Estimates, from a fitted model

For each compound: ML-estimated melting point T_m [K]; ML-estimated ΔH_f [eV/atom]; ML-estimated total thermal conductivity [W/(m K)]; ML-estimated bulk modulus B [gigapascals]
potassium hexafluorocobaltate(III) (K3CoF6): 1026, -2.7, 1.68, 39
Ir3Al: 2066, -0.47, 21.9, 300
thallium hexafluorogermanate (Tl2GeF6): 680, -2.3, 1.11, 22
OsV: 2463, -0.25, 30.5, 290
LaZr2: 1513, -0.05, 9.8, 56
Cr1.96Te2.1Se0.9 (space group R-3, no. 148): 1244, -0.47, 1.68, 46
Co5Ga7: 1202, -0.28, 20.9, 150
MnRb3Br5: 772, -1.8, 0.78, 14
Ga3Se: 705, -0.33, 18.4, 50
Tl3AsO3: 678, -1.0, 0.77, 26
BeCeF10Rb4: 899, -3.5, 1.24, 31
AgMn: 1327, 0.02, 46.7, 80
Cr2Y: 1570, 0.09, 5.6, 90
Nd4Se3Br6: 1246, -2.2, 0.78, 36
Ga9Ru8Lu26: 1398, -0.59, 1.59, 90
Pd2Ba5O9 (space group P321, no. 150): 1660, -2.2, 1.60, 80
MnYRb3Cl8: 937, -2.3, 0.77, 22
BrH5N2OTi3: 1034, -1.2, 2.82, 42
Ag2SnGe2S6: 892, -0.36, 0.486, 32
Br3EuK: 927, -2.3, 0.84, 19
indium(III) chloride (InCl3): 681, -1.4, 1.69, 13
Y2CdTe4: 1533, -1.3, 1.37, 45
Rb18K2S3I14Cl4: 804, -1.7, 0.51, 13
InLa: 1456, -0.59, 13.2, 49